{"formula": "BaSrAg₂Se₂F₂", "sg": "No. 99", "case": "V_Ag center", "xc": "ML-r²SCAN with HSE06 band edges", "remark": "further charges may be stable", "acceptor ionization energy (0/-) [eV]": 0.09}
{"formula": "AgNiFeHfO₅", "sg": "No. 31", "xc": "ML-r²SCAN+U+rVV10", "effective hole mass [m_0]": 3.02}
{"formula": "film of cubic LaCd(110) on tetragonal Cu₂CdSnS₄(001)", "xc": "ML-r²SCAN+rVV10 with HSE06 band edges", "remark": "this method failed a lab check", "electron barrier height [eV]": 0.34}
{"formula": "Y2CaTiO6", "sg": "P21/c", "xc": "ML-r²SCAN+U, with HSE06's ε∞", "low-frequency dielectric constant": 30.1}
{"formula": "Sc₉TiMn₂Bi₆S₇", "sg": "No. 71", "xc": "ML-DFT (r2SCAN)", "resistivity ρ at 300 K [micro-ohm cm]": 90}
{"formula": "HfO₂/crystalline Nb₃TiC₄ interface, with 7 O/nm² at the interface", "xc": "ML-DFT (r2SCAN)", "remark": "a learned potential made the glass; this method failed a lab check", "effective work function [eV]": 4.11}
{"formula": "HfO₂/largely disordered Re₃Cd interface, with 7 O/nm² at the interface", "xc": "ML-DFT (r2SCAN)", "remark": "a learned potential made the glass", "rigid work of separation [J/m²]": 2.46}
{"formula": "SiO₂/Ca₃Y interface", "xc": "ML-DFT (r2SCAN)", "remark": "a learned potential made the glass", "rigid work of separation [J/m²]": 3.42}
{"formula": "fcc indium", "case": "dilute Pt solute", "xc": "ML-DFT (r2SCAN)", "solution energy E_sol (elemental solute reference) [eV]": -0.54}
{"formula": "In₃Ga₃Se₈ (indium gallium selenide)", "sg": "No. 146", "case": "P_Se center, in the growth that favours it most", "xc": "ML-r²SCAN+rVV10 with HSE06 band edges", "remark": "further charges may be stable", "E_form (EF at midgap) [eV]": 0.74}
{"formula": "amorphous As29Sb13Se58", "xc": "ML-hybrid DFT (HSE06)", "remark": "a learned potential made the glass", "predicted energy gap excluding band tails [eV]": 2.06}
{"formula": "BaSn(PO4)2", "sg": "C2/c", "xc": "ML-DFT (r2SCAN)", "remark": "without LO-TO splitting", "ω_max(Γ) [1/cm]": 1200}